Learned estimates of DFT results for real and hypothetical materials

At the ML-r2SCAN meta-GGA level, Dy2MgS4 [No. 122] shows a density-of-states mass of conduction electrons of 0.91 m_e.
At the ML-r2SCAN meta-GGA level, Y5SiB2 [No. 140] shows an elastic anisotropy index Aᵁ of 0.47.
At the ML-r2SCAN meta-GGA level, USnS [No. 129] shows a formation energy per atom including spin-orbit coupling of -1.21 eV per atom.
According to ML-r2SCAN meta-GGA, Al2NiVS6 [No. 14] has a second-order elastic constant C12 of 36 GPa.
According to ML-r2SCAN+rVV10 with HSE06 band edges, Fm-3m NbN(100) on P42/mnm MgTa2O6(101) (remark: this method failed a lab check) has a ΦBp of 3.95 eV.
According to ML-r2SCAN+rVV10, Y2SrPt [No. 71] has a resistivity scaling figure of merit ρλ for the best axis of 15.8 ×10⁻¹⁶ Ω m².
At the ML-r2SCAN meta-GGA level, Ca3(GaO3)P [No. 194] (at T = 300 K) shows a ρc_v of 2.11 MJ/(m³ K).
At the ML-r2SCAN meta-GGA level, ScRh3B2 [P6/mmm] shows an imaginary permittivity ε″ at 633 nm of 17.9.
According to ML-r2SCAN meta-GGA, Ni2AuCu [I4/mmm] has an imaginary permittivity ε″ at 633 nm of 17.7.
According to ML-r2SCANh, CuGe2O5 [No. 63] has a ρ of 5.65 g cm⁻³.
According to ML-r2SCAN+rVV10, Fm-3m Co2MnSi(110) on Pnma PtSi(011) has a shortest interfacial contact distance of 2.22 Å.
According to ML-r2SCAN+rVV10 and r2SCAN, Tl4Ag2AuBrCl12 [No. 2] has a m* (hole polaron) of 2.01 m_e.
At the ML-r2SCAN meta-GGA level, BaInSiH [No. 156] shows a dimensionless Fröhlich hole–phonon coupling constant of 0.32.
At the ML-r2SCAN meta-GGA level, YGaTeO6 [No. 163] (at T = 300 K) shows a ρc_v of 2.48 MJ/(m³ K).
At the ML-r2SCAN meta-GGA level, Ca3Ga3Ge3O14 [No. 150] shows a tensile modulus of 100 GPa.
At the ML-r2SCAN+rVV10 with HSE06 band edges level, a cubic lithium chloride (100)/tetragonal copper cadmium tin sulfide (001) heterostructure shows a CBO (LiCl − Cu2CdSnS4) of 4.10 eV.
At the ML-r2SCAN+rVV10 level, gallium(010) on an yttrium oxyfluoride (0001) substrate (remark: this method failed a lab check) shows an angle of contact of 140 degrees.
At the ML-r2SCAN meta-GGA level, Y4Zr28Sc35Sn5 [No. 64] shows a bandwidth of hyperbolic dispersion of 0.000 eV.
At the ML-HSE06 hybrid DFT level, N12H17CsO3 [No. 2] shows an estimated smallest direct gap of 5.23 eV.
At the ML-r2SCAN+rVV10 with HSE06 band edges level, Te on Cd's site in CdZnTe2 [Cm] (in the growth that favours it most) (remark: further charges may be stable) shows a charge-state +1 formation energy (EF at the VB maximum) of 1.08 eV.
At the ML-r2SCAN meta-GGA level, Ti3C2As [No. 194] shows a Pugh's ratio B/G of 1.99.
At the ML-r2SCAN meta-GGA level, Ti2RhGe2 [P4/mbm] shows an ε″ (interband, 3 eV) of 16.6.
At the ML-r2SCAN+rVV10 level, Y3Ge4 [No. 55] shows a maximum plasma frequency of 3.60 eV.
At the ML-r2SCAN meta-GGA level, Ag2MoO3(TeO3) [P3m1] (at 300 K) shows a lattice thermal conductivity κl in the c direction of 0.73 W/(m K).